Machine-learning estimates, not calculations

Calculations on polar orthorhombic ZrO₂(210) covered by SrAg₅(0001) with ML-estimated r²SCAN+rVV10 (remark: this method failed a lab check: work of separation) yield an interface separation energy of 1.5 J m-2. Calculations on I4/mmm ZrH2(101) on P63/mmc C(0001) with ML-estimated r²SCAN+rVV10 yield an interface separation energy of 0.5 J m-2.